Estimates for ideal, clean interfaces

{"compound": "P-3m1 NiTe2(0001) on Fm-3m YP(100)", "method": "surrogate r2SCAN+rVV10", "work of separation [J/m2]": 0.67}
{"compound": "F-43m GaAs(100) on R-3m CuInO2(11-20)", "method": "surrogate r2SCAN+rVV10", "work of separation [J/m2]": 1.18}
{"compound": "P212121 As2O5(100) on Fd-3m ZnGa2O4(100)", "method": "surrogate r2SCAN+rVV10", "work of separation [J/m2]": 1.73}
{"compound": "Pb(111) on top of ZnF2(100)", "method": "surrogate r2SCAN+rVV10", "remark": "this method has passed no lab check, and failed one on pairs that react", "work of separation [J/m2]": 0.37}
{"compound": "monoclinic MoO2(10-1)/KLaTe2(0001) interface", "method": "surrogate r2SCAN+rVV10", "remark": "this method failed a lab check: work of separation", "work of separation [J/m2]": 0.46}
{"compound": "Nb3Au(110)/VFeSb(110) interface", "method": "surrogate r2SCAN+rVV10", "remark": "this method failed a lab check: work of separation", "work of separation [J/m2]": 4.02}
{"compound": "YB2(10-10)/V3Ge(111) interface", "method": "surrogate r2SCAN+rVV10", "work of separation [J/m2]": 5.97}
{"compound": "hexagonal La(0001)/ZnGeN2(100) interface", "method": "surrogate r2SCAN+rVV10", "remark": "this method failed a lab check: work of separation", "work of separation [J/m2]": 2.93}
{"compound": "LaTe(100)/TaAs(101) interface", "method": "surrogate r2SCAN+rVV10", "work of separation [J/m2]": 2.03}
{"compound": "LaGa2(0001)/TiSi(001) interface", "method": "surrogate r2SCAN+rVV10", "work of separation [J/m2]": 2.3}
{"compound": "NiMnSb(110)/rhombohedral BaTiO3(11-20) interface", "method": "surrogate r2SCAN+rVV10", "remark": "this method failed a lab check: work of separation", "work of separation [J/m2]": 1.79}
{"compound": "Mo3Ge(110)/CaCrO4(101) interface", "method": "surrogate r2SCAN+rVV10", "remark": "this method failed a lab check: work of separation", "work of separation [J/m2]": 2.33}
{"compound": "NiGe(001)/Ag3AsS3(11-20) interface", "method": "surrogate r2SCAN+rVV10", "remark": "this method failed a lab check: work of separation", "work of separation [J/m2]": 1.19}
{"compound": "MnAs(10-10)/ErAuSn(110) interface", "method": "surrogate r2SCAN+rVV10", "remark": "this method failed a lab check: work of separation", "work of separation [J/m2]": 1.81}
{"compound": "YB12(100)/Gd3NbO7(010) interface", "method": "surrogate r2SCAN+rVV10", "remark": "this method failed a lab check: work of separation", "work of separation [J/m2]": 1.4}
{"compound": "P-6m2 TaN(10-11) on Fd-3m LaMg2(111)", "method": "surrogate r2SCAN+rVV10", "work of separation [J/m2]": 2.67}